Estimated by a model fitted to DFT

Crystal & Symmetry & System & Method & Remark & (+/0) defect level above the top of the valence band [eV] \\
\hline
hafnium zirconate (HfZrO$_{4}$) & Pc & nearest-neighbor Ta$_{\mathrm{Hf}}$–Na$_{\mathrm{i}}$ pair, compositionally ordered alloy & ML-DFT-HSE06 & shallow levels aren't counted & 4.79 \\